# ML estimates for possibly hypothetical materials

Q: What does ML-PBEsol give for Cr2Zr19N13 in Fd-3m, no. 227?
A: The rigidity modulus is 119 GPa.

Q: What does ML-r2SCAN+rVV10 give for amorphous Al86Si10Y4 oxynitride with 50% N (remark: a learned potential made the glass)?
A: The formation energy is -2.23 eV/atom.

Q: What does ML-r2SCAN+rVV10 give for bilayer GeSb2Se4 (remark: this method failed a lab check)?
A: The reversible work of separation per unit interface area is 0.322 J/m2.

Task: estimate the ML-r2SCAN+rVV10 with HSE06 band edges result for the Se vacancy (V(Se)) in PdSiSeS2 in C2/m, no. 12 (in the growth that favours it most) (remark: further charges may be stable).
Answer: defect formation energy at mid-gap 1.89 eV

Q: What does ML-r2SCAN+rVV10 with HSE06 band edges give for the monolayer GeSe/Sb (0001) interface (remark: this method failed a lab check)?
A: The Ec − EF at the interface is 1.05 eV.

Task: estimate the ML-HSE06+D3 result for W3O12Cr in P2_1/c, no. 14.
Answer: estimated electronic band gap 2.66 eV

Task: estimate the ML-r2SCAN+rVV10 result for Ca3Se2Br2 in R-3m, no. 166.
Answer: rigidity modulus 15.5 GPa

Q: What does ML-r2SCAN on a learned potential's paths give for S diffusing interstitially in BiSc2S in Cmcm, no. 63 (path: the easiest)?
A: The diffusion energy barrier is 0.95 eV.

Q: What does ML-r2SCAN give for a (110)-oriented surface of Au2PdCa8 in C2/m, no. 12?
A: The meta-GGA (r2SCAN) adsorption energy for *O is -2.89 eV.

Task: estimate the ML-r2SCAN result for amorphous Sc75Si25 oxide (remark: a learned potential made the glass).
Answer: estimated band gap including tail states 4.19 eV

Q: What does ML-r2SCAN+rVV10 give for Cu (001) on top of HfGeO4 (112) (scheelite structure) (remark: this method failed a lab check)?
A: The interfacial cleavage energy is 1.70 J/m2.

Task: estimate the ML-HSE06 result for As on Ca's site in Ca2As2O7 in C2/m (remark: further charges may be stable).
Answer: (+/0) charge transition level above the VBM 3.67 eV

Task: estimate the ML-r2SCAN with HSE06 band edges result for a H interstitial (H(i)) in Ga6Ba2O11 in Pnnm, no. 58 (in the growth that favours it most) (remark: further charges may be stable).
Answer: defect formation energy at mid-gap 0.31 eV

Q: What does ML-r2SCAN give for Co6MoTa2 in P6_3/mmc, no. 194?
A: The K0 is 230 GPa.

Q: What does ML-r2SCAN with HSE06 band edges give for ZrMo2/ZnS (110) (remark: this method failed a lab check)?
A: The Ec − EF at the interface is 1.02 eV.

Task: estimate the ML-r2SCAN result for ZnIn6Ga in P-1.
Answer: rigidity modulus 8.3 GPa

Q: What does ML-HSE06 give for CaLaZnPO4F4 in C2, no. 5?
A: The optical dielectric constant is 2.69.

Q: What does ML-r2SCAN+rVV10 with HSE06 band edges give for Sb on the In site (Sb(In)) in InSbS4 in I-4, no. 82 (remark: further charges may be stable)?
A: The (0/−) charge transition level above the VBM is 2.23 eV.

Task: estimate the ML-r2SCAN result for SnSrCa in Pnma, no. 62 (at 300 K).
Answer: kL (no isotope scattering) 1.91 W/mK

Q: What does ML-r2SCAN give for Zr67Si26Se7 glass (2.838 g/cm3) (remark: a learned potential made the glass)?
A: The static dielectric constant ε0 is 17.9.

Q: What does ML-r2SCAN with HSE06's shift give for 51.5BaO-38.1GeO2-7.2TiO2-3.1Nb2O5 glass (mol%) (remark: a learned potential made the glass; this method failed a lab check)?
A: The estimated Tauc-plot optical bandgap is 4.84 eV.

Q: What does ML-r2SCAN+rVV10 give for 74.2HfO2-25.8Ga2O3 glass (mol%) (remark: a learned potential made the glass)?
A: The Young's modulus is 134 GPa.

Task: estimate the ML-HSE06 result for LaKGe in Pnma, no. 62.
Answer: estimated electronic band gap 0.73 eV

Task: estimate the ML-r2SCAN+rVV10 result for 46.6La2O3-47.3ZrO2-6.1Al2O3 glass (mol%) (remark: a learned potential made the glass).
Answer: Young's modulus 95 GPa